Machine-learning estimates, not calculations

{"formula": "monoclinic HfO2", "case": "Re on Hf's site next to interstitial Na", "xc": "estimated HSE06", "remark": "shallow levels aren't counted", "+3/+2 ionization level above the VBM [eV]": 2.38}
{"formula": "SiC", "sg": "P63mc", "case": "Mn migration by the vacancy mechanism, 4H, on C's site, paired with a vacancy of C, charge +1", "xc": "surrogate r2SCAN", "migration barrier [eV]": 5.23}
{"formula": "ZnO", "sg": "P63mc", "case": "As migration by the vacancy mechanism, wurtzite, on O's site, paired with a vacancy of O, charge -1", "xc": "ML-estimated HSE06", "migration barrier [eV]": 2.99}
{"formula": "Al2O3", "case": "As interstitial [+1], corundum", "xc": "ML-predicted HSE06", "energy barrier for diffusion (excluding formation) [eV]": 2.26}
{"formula": "silicon", "case": "nearest-neighbor pair of Pd at a Si site and Ge at a Si site", "xc": "ML-HSE06", "remark": "shallow levels aren't counted", "charge transition level (+1/0) below the conduction band minimum [eV]": 0.82}
{"formula": "wurtzite GaN", "case": "titanium atom occupying a gallium site next to yttrium replacing a gallium atom", "xc": "surrogate HSE06", "binding energy at E_F = mid-gap [eV]": 0.17}
{"formula": "monoclinic ZrO2", "case": "As substituting for O as a nearest neighbour of an extra Fe atom between lattice sites", "xc": "ML-predicted HSE06", "remark": "shallow levels aren't counted", "transition level above valence band (+4/+3) [eV]": 1.86}
{"formula": "α-quartz SiO2", "case": "1NN complex of Ba at a site normally held by Si with an extra Li atom between lattice sites", "xc": "surrogate HSE06", "binding energy (positive if they attract) (between neutral defects) [eV]": 7.04}
{"formula": "bixbyite Y2O3", "case": "Mn in interstitial configuration, q = 0", "xc": "ML-estimated r2SCAN", "long-range migration barrier [eV]": 0.7}
{"formula": "NiSi", "case": "K_Si-V_Si pair, orthorhombic", "xc": "estimated r2SCAN", "migration barrier [eV]": 2.14}
{"formula": "bixbyite In2O3", "sg": "Ia-3", "case": "complex of a Cr interstitial and a Li interstitial", "xc": "ML-predicted HSE06", "binding energy with the Fermi level at mid-gap [eV]": -0.57}
{"formula": "h-BN", "sg": "P63/mmc", "case": "Be on B's site next to Cl on N's site", "xc": "estimated HSE06", "neutral complex dissociation energy [eV]": 5.29}
{"formula": "diamond", "case": "mobile interstitial Ag in charge state 0", "xc": "ML-predicted r2SCAN", "migration enthalpy [eV]": 0.7}
{"formula": "HfZrO4", "sg": "Pc", "case": "one Ca atom in place of a host Hf atom in the first coordination shell of Fe occupying one Zr site, an ordered alloy", "xc": "ML-predicted HSE06", "binding energy (positive if they attract) (Fermi level at the host's own trapped hole's level) [eV]": 0.53}
{"formula": "β-Ga2O3", "sg": "C2/m", "case": "W_Ga substitutional defect with one Sn atom in place of a host Ga atom as its nearest neighbour", "xc": "estimated HSE06", "binding energy of the neutral pair [eV]": -0.06}
{"formula": "SnO", "case": "mobile interstitial Sb, q = +1, tetragonal", "xc": "ML-HSE06", "rate-limiting migration barrier [eV]": 0.74}
{"formula": "tetragonal SrTiO3", "sg": "I4/mcm", "case": "first-neighbour pair formed by Cr at an interstitial site and Cd occupying one Sr site", "xc": "surrogate HSE06", "remark": "shallow levels aren't counted", "CBM-referenced depth of ε(+1/0) [eV]": 0.18}
{"formula": "rhombohedral LaAlO3", "case": "Be_i defect paired with Mo at a site normally held by La at nearest-neighbour distance", "xc": "ML-estimated HSE06", "remark": "shallow levels aren't counted", "ε(+2/+1) − E_V [eV]": 3.88}
{"formula": "In0.5Ga0.5As, with In and Ga in alternate (001) planes (the real alloy is mostly random)", "case": "Ba replacing a Ga atom paired with a F interstitial", "xc": "estimated HSE06", "binding energy (positive if they attract) (Ba_Ga(0) + F_i(-1) → Ba_Ga–F_i(-1)) [eV]": 0.66}